Estimates, from a fitted model

For each compound: ML-estimated bandgap [eV]; ML-estimated Debye temperature θ_D [kelvin]
CsMgTe3In = 2.00 133
Rb3AsCl6 = 3.33 162
Zn0.89Ca0.11O (zinc calcium oxide) = 3.35 397
BaFeGaO3.92Cl0.08 = 2.80 361
Rb2Sn(PSe3)2 = 2.01 146
La3SnCu8S18P3 = 2.20 282
IrVO4 = 0.88 481
NaTiCu2Se4 = 1.32 187